Estimates for ideal, clean interfaces

an antimony(0001)/lithium gallate (100) (β-NaFeO2 structure) stack was studied in estimated r²SCAN+rVV10 (remark: this method failed a lab check: a work of adhesion's change between two substrates), where its work of separation equals 0.73 J/m². a cubic vanadium nitride (100)/orthorhombic cesium lead bromide (010) stack was studied in estimated r²SCAN+rVV10 (remark: this method failed a lab check: work of separation), where its work of separation equals 0.61 J/m². Fm-3m Ir(100) on P-4m2 InGaSb2(100) [zincblende (110)] was studied in estimated r²SCAN+rVV10 (remark: this method failed a lab check: work of separation), where its work of separation equals 3.28 J/m². Within estimated r²SCAN+rVV10, Pm-3m SrHg(110) on P63/mmc Co(10-10) is found to have a work of separation of 2.4 J/m².